{"compound": "TeCr2O6", "space_group": "No. 15", "method": "ML-r²SCAN+U", "predicted band gap [eV]": 1.00}
{"compound": "BaSrGaGeN", "space_group": "No. 12", "method": "ML-r²SCAN+rVV10", "predicted band gap [eV]": 0.00}
{"compound": "PtInTe3Cl", "space_group": "No. 164", "method": "ML-r²SCAN+D4", "predicted band gap [eV]": 0.26}
{"compound": "Rb2LaYZn2Se6", "space_group": "No. 2", "method": "ML-r²SCAN+rVV10", "predicted band gap [eV]": 2.43}
{"compound": "Rb2MgPo2", "space_group": "Ibam", "method": "ML-optB86b-vdW", "predicted band gap [eV]": 1.32}
{"compound": "Y8Mg12MnZn3Au16", "space_group": "P-4m2", "method": "ML-r2SCAN meta-GGA", "predicted band gap [eV]": 0.00}
{"compound": "Rb2Sc2SnTe3Se3", "space_group": "No. 2", "method": "ML-r²SCAN+rVV10", "predicted band gap [eV]": 0.66}
{"compound": "Sc3IrPd", "space_group": "Amm2", "method": "ML-r2SCAN meta-GGA", "predicted band gap [eV]": 0.00}
{"compound": "Li2InCu5Sn2Pd10", "space_group": "No. 225", "method": "ML-r2SCAN meta-GGA", "predicted band gap [eV]": 0.00}
{"compound": "Cs2Ca2BiAs", "space_group": "No. 99", "method": "ML-r²SCAN+rVV10", "predicted band gap [eV]": 1.59}
{"compound": "La2Ni4ZnGa3", "space_group": "P-4m2", "method": "ML-r2SCAN meta-GGA", "predicted band gap [eV]": 0.00}
{"compound": "LaHfO3F", "space_group": "No. 7", "method": "ML-r2SCAN meta-GGA", "predicted band gap [eV]": 4.96}